1. ThS4 (I222): ML-r2SCAN+rVV10 estimated direct band gap 2.01 eV
2. AgWO2(PO4) (P21/c): ML-DFT-r2SCAN DOS effective mass m*_DOS (holes) 10.0 m₀
3. K2CdPtS4 (No. 10): ML-DFT-r2SCAN energy difference between the first and second conduction bands 0.88 eV
4. Y2RuZn3Sb4 (P-4m2): ML-DFT-r2SCAN Young's modulus 55 GPa
5. Ni15CuAl4 (No. 123): ML-DFT-r2SCAN μ_0M_s 0.305 T
6. Cu(111) coating on Ni2B(101): ML-r2SCAN+rVV10 interfacial spacing d 1.74 Å
7. Sr4Ir3Ga (No. 25): ML-DFT-r2SCAN DOS(EF) (with SOC) 0.457 per eV per atom
8. ScPt7Mo2 (No. 139): ML-DFT-r2SCAN σ_abs/V for a small spherical nanoparticle in water at λ = 400–700 nm 8.20 μm²/μm³
9. Ba2GaGeAs (No. 11): ML-r2SCAN+rVV10 cohesion energy calculated with SO coupling 3.79 eV atom⁻¹
10. Y4Ag5Sn3 (No. 8): ML-DFT-r2SCAN Drude plasma energy (maximum over directions) 3.01 eV
11. RbInSb4 (No. 5), Sn_Sb defect: ML-r2SCAN with HSE06 band edges (remark: further charges may be stable) charge-state transition level (-/0) under the CBM 0.86 eV
12. Li2Al6O9F2 (No. 9): ML-DFT-r2SCAN phonon free energy at 100 K 86.0 meV per atom
13. KBi(SeO4)Br2 (No. 19): ML-DFT-r2SCAN highest figure of merit for piezoelectric energy harvesting 0.46 GPa
14. SrSn2S5 (010) surface (No. 56): ML-r2SCAN+rVV10 offset of occupied surface levels above the VB edge 0.393 eV
15. non-crystalline SnO2–GeO2–Ga2O3 (55 mol% SnO2, 39.2 mol% GeO2, 5.8 mol% Ga2O3): ML-r2SCAN+rVV10 (remark: a learned potential made the glass) mean coordination of the cations 5.25
16. RhGe4 (No. 14): ML-DFT-r2SCAN N(EF) 0.279 per eV per atom
17. CrCuP (No. 189): ML-DFT-r2SCAN Fermi-level spin polarization 11 %
18. P-4m2 AlGaAs2(100) [zincblende (110)] on Pnma SrHfO3(010): ML-r2SCAN+rVV10 with HSE06 band edges band offset CBM(AlGaAs2) − CBM(SrHfO3) -0.81 eV
19. La3CeO6 (R-3): ML-DFT-r2SCAN μ_0M_s 0.062 T
20. ZnP2O6 (No. 15), C_O defect, Δμ at the growth limit of lowest defect ΔHf: ML-r2SCAN with HSE06 band edges (remark: further charges may be stable) defect formation energy at the valence band maximum (q = 0) 4.23 eV
21. Fe12AlMg3 (No. 123): ML-DFT-r2SCAN reflectance at 550 nm 57.1 %
22. Sr5MnO6 (No. 12), V_O (q = 0) defect: ML-r2SCANh M_tot(with vacancy) − M_tot(pristine) 0.000 Bohr magnetons
23. Rb3K3MgBr8 (No. 166): ML-r2SCAN shifted to the HSE06 gap + spin-orbit coupling birefringence Δn at 589 nm 0.0050
24. SmPdAg (No. 189): ML-DFT-r2SCAN σ_abs/V for a small spherical nanoparticle in water at λ = 700–1350 nm 6.55 μm²/μm³